Estimates, from a fitted model

Columns: ML-estimated melting temperature T_m [K]; ML-estimated hardness [GPa]
YS2, 1800 3.88
Ce2Ir, 1200 2.20
Re3Al, 2500 10.6
LaAl2Cl9, 600 1.17
Ba0.9Ca0.1O, 2000 3.81
MnNi2, 1600 2.76
PtAs, 1200 4.35
Cs3PrBr6, 1000 0.454